Estimates, from a fitted model

For each compound: ML-estimated Debye temperature [K]; ML-estimated ΔH_f [eV/atom]
CeB2Pt2C: 351 -0.66
LiWS2 (P-1): 352 -1.0
Ti3Cu8: 357 -0.10
Cu2SiO4: 479 -1.8
Zr0.09Ta0.91: 251 -0.03
CaLuPd: 189 -0.64
ScMn: 377 -0.16
DyAs2: 285 -1.1
ErGaSn2: 226 -0.51
Sr3Ag: 146 -0.14
Ca2ZnAs2: 326 -1.0
CaNaAs: 328 -1.0
Ga2GeO5: 524 -2.2
EuNi2 (Fd-3m): 239 -0.29
Nb1.49Ru0.51: 394 -0.23
ErCoGe5: 318 -0.38